Surrogate-model predictions

zincite (ZnO), S–C defect pair (S$_{O}$–C$_{i}$)
functional: ML-estimated HSE06
pairing energy for neutral defects (positive = bound): 0.01 eV

zinc-blende ZnTe (space group F-43m, No. 216), La hopping between interstitial positions, 3+ charge state
functional: estimated HSE06
migration barrier: 1.43 eV